Values estimated by a neural network.

We ran ML-DFT-r2SCAN on the (101) surface of YZrAs (P4/nmm) and found that its work function is 3.4 eV.